At the ML model of a dielectric-dependent hybrid+SOC level, the KSb0.5Nb0.5O3/AgNbO3 heterojunction, (001) orientation, at the in-plane lattice constant of KTaO3 (remark: this method failed a lab check) shows a ΔE_v (first layer relative to the second layer) of -1.1 eV.
According to an ML model of a dielectric-dependent hybrid+SOC, the β-Ga1.25Al0.75O3/β-Al1.25In0.25Ga0.5O3 heterojunction, (010) orientation, at the in-plane lattice constant of β-AlGaO3 (remark: this method failed a lab check) has a ΔE_v (first layer relative to the second layer) of 0.2 eV.
At the ML model of a dielectric-dependent hybrid+SOC level, the β-Al0.25In0.25Ga1.5O3/β-AlGa0.75In0.25O3 heterojunction, (001) orientation, at the in-plane lattice constant of β-Al0.5Ga1.5O3 (remark: this method failed a lab check) shows a ΔE_v (first layer relative to the second layer) of 0.2 eV.
According to an ML model of a dielectric-dependent hybrid+SOC, PbTiO3/YSc0.25In0.75O3 on NaNbO3(001) (remark: this method failed a lab check) has a ΔE_v (first layer relative to the second layer) of 1.1 eV.
According to an ML model of a dielectric-dependent hybrid+SOC, the β-Ga2O3/β-Al0.75In0.5Ga0.75O3 heterojunction, (001) orientation, at the in-plane lattice constant of β-In0.25Ga1.75O3 (remark: this method failed a lab check) has a ΔE_v (first layer relative to the second layer) of 0.0 eV.
At the ML model of a dielectric-dependent hybrid+SOC level, the Na0.5Ag0.5Ta0.5Nb0.5O3/Pb0.5Ca0.5SnO3 heterojunction, (001) orientation, at the in-plane lattice constant of SrTiO3 (remark: this method failed a lab check) shows a ΔE_v (first layer relative to the second layer) of -0.3 eV.
At the ML model of a dielectric-dependent hybrid+SOC level, Ba0.5Pb0.5Zr0.25Hf0.75O3/Y0.5Bi0.5ScO3 on KTa0.25Nb0.75O3(001) (remark: this method failed a lab check) shows a ΔE_v (first layer relative to the second layer) of -0.4 eV.
At the ML model of a dielectric-dependent hybrid+SOC level, the Sr0.5Pb0.5Hf0.75Sn0.25O3/Ba0.5Sr0.5Zr0.75Sn0.25O3 heterojunction, (001) orientation, at the in-plane lattice constant of K0.5Ag0.5TaO3 (remark: this method failed a lab check) shows a ΔE_v (first layer relative to the second layer) of 1.2 eV.
According to an ML model of a dielectric-dependent hybrid+SOC, the Sr0.5Ca0.5Hf0.5Sn0.5O3/Y0.5Bi0.5Al0.25Lu0.75O3 heterojunction, (001) orientation, at the in-plane lattice constant of LaGa0.25Sc0.75O3 (remark: this method failed a lab check) has a ΔE_v (first layer relative to the second layer) of -1.8 eV.
According to an ML model of a dielectric-dependent hybrid+SOC, the β-In0.5Al1.5O3/β-Al0.25In0.5Ga1.25O3 heterojunction, (001) orientation, at the in-plane lattice constant of β-Al0.25Ga1.75O3 (remark: this method failed a lab check) has a ΔE_v (first layer relative to the second layer) of -0.5 eV.
At the ML model of a dielectric-dependent hybrid+SOC level, β-Al1.5In0.5O3/β-Al1.25Ga0.75O3 on β-Al0.25Ga1.75O3(010) (remark: this method failed a lab check) shows a ΔE_v (first layer relative to the second layer) of -0.2 eV.
At the ML model of a dielectric-dependent hybrid+SOC level, the LaLuO3/SrSn0.75Zr0.25O3 heterojunction, (001) orientation, at the in-plane lattice constant of KNbO3 (remark: this method failed a lab check) shows a ΔE_v (first layer relative to the second layer) of 1.2 eV.
At the ML model of a dielectric-dependent hybrid+SOC level, the β-Al0.75In0.5Ga0.75O3/β-AlGaO3 heterojunction, (−201) orientation, at the in-plane lattice constant of β-In0.25Ga1.75O3 (remark: this method failed a lab check) shows a ΔE_v (first layer relative to the second layer) of 0.4 eV.
At the ML model of a dielectric-dependent hybrid+SOC level, the Bi0.5La0.5ScO3/Sr0.5Ca0.5Sn0.25Ti0.75O3 heterojunction, (001) orientation, at the in-plane lattice constant of NaSbO3 (remark: this method failed a lab check) shows a ΔE_v (first layer relative to the second layer) of 1.2 eV.
According to an ML model of a dielectric-dependent hybrid+SOC, β-In0.25Ga1.75O3/β-Al1.25In0.5Ga0.25O3 on β-Al1.5Ga0.5O3(−201) (remark: this method failed a lab check) has a ΔE_v (first layer relative to the second layer) of 0.0 eV.
At the ML model of a dielectric-dependent hybrid+SOC level, AgNbO3/KTa0.25Nb0.75O3 on SrTiO3(001) (remark: this method failed a lab check) shows a ΔE_v (first layer relative to the second layer) of 0.9 eV.